Estimated by a model fitted to DFT

compound	system	theory	migration barrier [eV]
zinc-blende ZnS	beryllium diffusing interstitially, q=+2	estimated r2SCAN	0.82